Surrogate-model predictions

Calculations on a Pm3̄m NbRh₃(110)/I4̄ Zr₃Te(100) stack with ML-estimated r²SCAN+rVV10 yield a work of separation (WoS) of 4.31 J m⁻².

With ML-estimated r²SCAN+rVV10, we obtain for Fm-3m Rb2Se(110) on P63/mmc InGaO3(0001) a work of separation (WoS) of 0.8 J m⁻².